We used a machine-learned model to estimate what the named method would give for every value below; these are not calculations or measurements. Some random noise has been added.

The ML-estimated HSE06 result for the neutral-pair binding energy of a single Y atom replacing Si and the Na_i defect side by side in SiGe, ordered as zinc blende (the real alloy is random) is about 1.8 eV.
System: interstitial Cu directly beside one Cd atom in place of a host Si atom in SiGe (F-43m); functional: ML-estimated HSE06; binding energy (cost of moving the two defects far apart, all species neutral): 1.9 eV.
For an extra Cr atom between lattice sites at the interface of HfRh on Si(111) (remark: an idealized interface), ML-estimated r2SCAN gives the best-site segregation energy (interface minus semiconductor interior) as -2.1 eV.
At the ML-estimated r2SCAN level, the segregation energy for the PtGe2/Si(110) interface with interstitial Pd (remark: an idealized interface) is -1.3 eV.
Result for Cu(111) in contact with MoB2(10-14) (rhombohedral MoB2 structure) across an interface containing 11.4 atoms/nm² of C (remark: not checked against measurements), ML-estimated r2SCAN level, relaxed interfacial work of separation: 1.4 J/m2.
Here the interfacial segregation energy (energy at the preferred interface site, taking the semiconductor interior as zero) for Ga (α-gallium) on Si(110) with the Cr_i defect at the interface (remark: an idealized interface) is given by ML-estimated r2SCAN as about -1.6 eV.
For the Mn interstitial next to a single C atom replacing Ge in Ge (Fd-3m), ML-estimated HSE06 gives the neutral-pair binding energy as about 2.2 eV.
Method: ML-estimated HSE06; property: capture energy (drop in energy on adding one neutral interstitial to the neutral cluster); structure: interstitial Ru bound to a vacancy decorated with four Ga on adjacent substitutional sites in germanium; value: 2.93 eV.
Property: work of separation (relaxed, with the impurity staying on whichever surface gives the lower energy); system: Au(111) on NbN(001) (rock salt structure) with 1.2e15 P atoms per square centimetre between them (remark: not checked against measurements); ML-estimated r2SCAN value: 0.6 J/m2.
For the In_Si substitutional defect paired with an extra C atom between lattice sites at nearest-neighbour distance in SiGe (F-43m) (remark: all defects neutral), the binding energy at the ML-estimated HSE06 level of theory is about 0.9 eV.
With ML-estimated HSE06, the trapping energy (energy released when the neutral cluster binds one more neutral interstitial) for a single Pt interstitial bound to a single Sn4V defect in silicon is 1.7 eV.
Result for the Tl(0001)-on-PtSi(011) (MnP structure) interface carrying 1.4e15 N atoms per square centimetre (remark: this method has passed no lab check, and failed one on pairs that react), ML-estimated r2SCAN+rVV10 level, interfacial work of separation (both surfaces relaxed, impurity retained by the one that binds it more strongly): 0.4 J/m².
The predicted vacancy-dopant cluster binding energy (amount by which the neutral cluster lies below all its isolated neutral parts) for a vacancy whose nearest neighbours include one B and two C in Si (Fd-3m), using ML-estimated HSE06, is 1.45 eV.
Checked the ML-estimated HSE06 capture energy (drop in energy on adding one neutral interstitial to the neutral cluster) for interstitial Cl trapped by the B4V cluster in Ge (Fd-3m) and got about 5.24 eV.
Evaluating the defect binding energy (pair and separate parts all uncharged, positive means bound) for an extra Sc atom between lattice sites with an extra Cl atom between lattice sites as its nearest neighbour in Si with ML-estimated HSE06 gives 1.1 eV.
